Surrogate-model predictions

Compound & Theory & Remark & Separation work [J/m^2] \\
\hline
rhombohedral Ba2NF(10-14) with an orthorhombic SrNbO3(010) overlayer & estimated r2SCAN+rVV10 & this method failed a lab check: work of separation & 2.79 \\